Rough figures, taken from calculations and perturbed at random.

Approximate HSE06 hybrid DFT predicts the pair binding energy (> 0 is attractive) for neutral pair from neutral constituents for the N_O-Si_Ge associate in quartz-type germanium oxide to be -0.76 eV.
Approximate HSE06 hybrid DFT pair binding energy (> 0 is attractive) for neutral pair from neutral constituents for the Fe_Ga-H_i associate in monoclinic gallia: 1.26 eV.
For the pair binding energy (> 0 is attractive) for neutral pair from neutral constituents for the P_Te-P_Te associate in zinc-blende ZnTe, the approximate HSE06 hybrid DFT value is 0.2 eV.
Question: For the Ga_Ge-O_i associate in diamond-cubic germanium, what is the pair binding energy (> 0 is attractive) for neutral pair from neutral constituents in approximate HSE06 hybrid DFT? Answer: 0.1 eV.
Approximate HSE06 hybrid DFT predicts the pair binding energy (> 0 is attractive) for neutral pair from neutral constituents for the Sc_Ga-F_i associate in α-gallium(III) nitride (remark: Sc_Ga–F_i can rearrange into a lower defect; F_i can rearrange into a lower defect) to be 0.48 eV.
Here the pair binding energy (> 0 is attractive) for neutral pair from neutral constituents for N on Se's site next to N on Se's site in 2H-WSe2 (P63/mmc) is given by approximate HSE06 hybrid DFT as about 0.20 eV.
When the Si_Ga-Sn_Ga associate in beta-gallia (C2/m, no. 12) is treated with approximate HSE06 hybrid DFT, the pair binding energy (> 0 is attractive) for neutral pair from neutral constituents is -0.6 eV.
The value we adopt for the approximate HSE06 hybrid DFT pair binding energy (> 0 is attractive) for neutral pair from neutral constituents of Ga on Ge's site next to N on Ge's site in diamond-cubic Ge (Fd-3m) is 0.88 eV.
Note on the Al_Ge-As_Ge associate in rutile germanium oxide (P42/mnm, no. 136): pair binding energy (> 0 is attractive) for neutral pair from neutral constituents with approximate HSE06 hybrid DFT is 4.03 eV.
The approximate HSE06 hybrid DFT value of the pair binding energy (> 0 is attractive) for neutral pair from neutral constituents for the La_Hf-Y_Hf associate in hafnium zirconate (Pc, no. 7, chemically ordered alloy) is about 1.01 eV.
For reference, the approximate HSE06 hybrid DFT pair binding energy (> 0 is attractive) for neutral pair from neutral constituents for the Al_Zn-H_i associate in zinc-blende ZnTe is 2.6 eV.
System: La on Sr's site next to Mg on Ti's site in tetragonal SrTiO3 (I4/mcm) (remark: sensitive to the host's soft mode; the perfect host can distort, which the reference lacks; the host may rearrange around Mg_Ti(0)); functional: approximate HSE06 hybrid DFT; pair binding energy (> 0 is attractive) for neutral pair from neutral constituents: 1.9 eV.
Our approximate HSE06 hybrid DFT estimate of the pair binding energy (> 0 is attractive) for neutral pair from neutral constituents for the Mg_Ti-V_O associate in anatase (titania) is about 5.56 eV.
In this work, the pair binding energy (> 0 is attractive) for neutral pair from neutral constituents for the La_Zr-N_O associate in zircon-type ZrSiO4 at the approximate HSE06 hybrid DFT level is about 1.7 eV.
Within approximate HSE06 hybrid DFT, the pair binding energy (> 0 is attractive) for neutral pair from neutral constituents for the Al_Ge-B_Ge associate in diamond-cubic germanium (Fd-3m, no. 227) comes to -0.1 eV.
The approximate HSE06 hybrid DFT number for the pair binding energy (> 0 is attractive) for neutral pair from neutral constituents of the F_O-Nb_Zr associate in monoclinic zirconium oxide (P21/c, no. 14) is 0.66 eV.
System: the N_O-Ti_Hf associate in monoclinic hafnium dioxide; functional: approximate HSE06 hybrid DFT; pair binding energy (> 0 is attractive) for neutral pair from neutral constituents: about 0.3 eV.
